Values estimated by a neural network for possibly hypothetical materials (not first-principles results):

[ML-hybrid DFT (HSE06)] tetragonal Cs4Ge8Sn (I4mm, #107): optical dielectric constant = 6.64
[ML-hybrid DFT (HSE06)] Sr2Ca3Zn3O8 (Pm): optical dielectric constant = 3.56